Compound; Space group; Functional; λ × ρ0 [×10⁻¹⁶ Ω m²]
BaZn2In5; No. 71; ML-r²SCAN; 20.3
RhPt5; No. 123; ML-r²SCAN; 5.28
Y2Rh3In5; No. 36; ML-r²SCAN; 20.1
Pt7GeSb2; No. 139; ML-r²SCAN; 23.2
Sc3NiGa2Al3; P-62m; ML-r²SCAN; 31.8
MgMn2Ga3; No. 63; ML-r²SCAN; 25.5
Sr2Cu4PbSb3; No. 115; ML-r²SCAN+rVV10; 23.9
Nb2CoSi3; No. 194; ML-r²SCAN; 19.9
Sr3La4Cu7Ge6C3; No. 123; ML-r²SCAN; 27.0
Sc6Al8Cu9NiRh2; Pm-3; ML-r²SCAN; 19.4
Y9AlSn2; No. 123; ML-r²SCAN; 24.0
Ti3PdO; Cmcm; ML-r²SCAN; 15.6
La3ScS2; No. 164; ML-r²SCAN; 26.3
Ba2YTe3Mo4PRu; No. 6; ML-r²SCAN+rVV10; 53.1
NbSi3MoRuPt13; Pmmm; ML-r²SCAN; 21.0
SrPdCuAl2; No. 129; ML-r²SCAN; 12.7